Estimates, from a fitted model

Each compound, then its ML-estimated Young's modulus [GPa]
Zr3B2Au 222
Ba3Ca12Si3O17 140
Ta4Ti2In2Ru3 214
Ga13Ge126 98
Nb0.99Ta0.01C0.87 435
CoF 88
TiSi0.582Ga0.388 221
Hf0.59Zr0.41B2 536
V3C2 (Pnma) 403
Au0.88Co0.12 90
YN2 219
CeSn2.55Bi0.45 (Pm-3m) 74
NbZrCo 128
HfScHTiVAs5 153
Li4B3 85
Mg2.94Cd0.06Bi2 35.1
Ti3Si0.41Ge0.59C2 317
Eu3Rh 29.4
Hf0.53H0.47N 186
Cs0.36Rb1.64 2.05
Cd2GaRh2 135
SbRu3 234
ZrTiS4 63
La2Er2Lu2Si6O21 159
Sr2YPO6 176
Co0.9Pt0.1 227
NiW 329
V2InC 233
LaFe1.85Ru0.15P2 173
Ti4GaN3 315
La5Sn11Ge6 71
Zr0.63Nb0.37C 456